# A fitted model's guesses for materials that may not exist

Within ML-r²SCAN+rVV10, Rh(111) on SrF2(110) (fluorite structure) is found to have an interfacial separation of 2.45 Å. Within ML-r²SCAN+rVV10, K(110)/TiSi<sub>2</sub>(001) (C49 type) is found to have an interfacial separation of 2.60 Å. Li(110)/MnP-type NiGe(210) was studied in ML-r²SCAN+rVV10, where its interfacial separation equals 1.32 Å. Fe(110) on NaF(001) (rock salt structure) was studied in ML-r²SCAN+rVV10, where its interfacial separation equals 2.54 Å. Within ML-r²SCAN+rVV10, In(101) on Ti-ended PbTiO3(100) (tetragonal perovskite structure) is found to have an interfacial separation of 2.51 Å. Within ML-r²SCAN+rVV10, Sn(100) on OsO2(110) (rutile structure) is found to have an interfacial separation of 1.59 Å. Within ML-r²SCAN+rVV10, Na(110)/TiO2-terminated cubic perovskite-type SrTiO<sub>3</sub>(001) is found to have an interfacial separation of 1.63 Å. Ir(111) on IrSi(011) (MnP structure) was studied in ML-r²SCAN+rVV10, where its interfacial separation equals 1.87 Å. Mo(110)/SnO2-terminated cubic perovskite-type BaSnO<sub>3</sub>(001) was studied in ML-r²SCAN+rVV10, where its interfacial separation equals 1.68 Å. Cr(110)/FeB-type HfSi(210) was studied in ML-r²SCAN+rVV10, where its interfacial separation equals 1.97 Å. Within ML-r²SCAN+rVV10, Re(0001)/rhenium diboride-type ReB<sub>2</sub>(10−10) is found to have an interfacial separation of 1.96 Å. Within ML-r²SCAN+rVV10, Ru(0001) on La2SiO5(100) (X1 oxyorthosilicate structure) is found to have an interfacial separation of 2.23 Å.